# ML estimates

According to ML-hybrid DFT (HSE06), a Bi-on-Pd substitution in PdNa6Ge2S8 (space group P-1) (remark: further charges may be stable) has a (0/1+) donor level above the valence band of 1.94 eV.
At the ML-hybrid DFT (HSE06) level, an O self-interstitial in FePO4 (space group P-42c) (remark: further charges may be stable) shows a (0/1+) donor level above the valence band of 1.30 eV.
At the ML-hybrid DFT (HSE06) level, an O vacancy in calcium lutetium gallium oxide (Ca2LuGaO5) (space group Imma) (remark: further charges may be stable) shows a (0/1+) donor level above the valence band of 3.76 eV.
At the ML-DD-RSH-CAM level, a F vacancy in Ca2NF (space group Fd-3m) (remark: further charges may be stable) shows a (0/1+) donor level above the valence band of 1.77 eV.